Estimated by a model fitted to DFT

{"compound": "wurtzite GaN", "system": "1NN complex of Re on the Ga sublattice with substitutional Sr on the Ga site", "method": "ML-HSE06", "remark": "shallow levels aren't counted", "thermodynamic +1/0 level above the valence band [eV]": 2.06}